Output of a DFT surrogate for possibly hypothetical materials

compound & space group & theory & remark & result \\
\hline
ZrGa$_{2}$/CdS(0001) contact & - & ML-r2SCAN with HSE06 band edges & this method failed a lab check & electron barrier -0.29 eV \\
PdNbO$_{4}$(110) surface & I4$_{1}$md & ML-DFT-r2SCAN & - & ionization energy 6.97 eV \\
In0.25Al0.1875Ga0.5625As/In0.375Al0.625Sb on AlSb(001) & - & ML-HSE06+SOC & this method failed a lab check & electron barrier from the first layer into the second 1.19 eV \\
a-Ti$_{26.5}$Sr$_{10.3}$O$_{63.2}$ & - & ML-DFT-r2SCAN & a learned potential made the glass & predicted gap with tail states 3.15 eV \\
InGaAs$_{2}$(100) [zincblende (110)]/Si$_{2}$CN$_{4}$(100) interface & - & ML-r2SCAN+rVV10 & this method failed a lab check & work of separation 0.85 J/m² \\
PaIr$_{3}$(110) contact to TaRuSb(110) & - & ML-r2SCAN+rVV10 with HSE06 band edges & this method failed a lab check & electron barrier 0.67 eV \\
ScCr$_{6}$In$_{2}$C$_{5}$ & P$\bar{6}$m2 & ML-DFT-r2SCAN & - & predicted band gap 0.00 eV \\
crystalline W3Al on amorphous HfO2 with 7 O/nm² between them & - & ML-DFT-r2SCAN & a learned potential made the glass & unrelaxed work of separation 2.97 J/m² \\
Cmcm CaSO4(001) on I41/amd ZrSiO4(110) & - & ML-r2SCAN+rVV10 & this method failed a lab check & work of separation 0.71 J/m² \\
GdSi/4H-SiC(0001) contact & - & ML-DFT-r2SCAN & - & interface energy 1.94 J/m² \\
Nb$_{4}$N$_{5}$/GaAs(110) contact & - & ML-r2SCAN with HSE06 band edges & this method failed a lab check & electron barrier 0.73 eV \\
AgLa3O6 & P21 & ML-r2SCAN+rVV10 & - & formation energy -2.89 eV per atom \\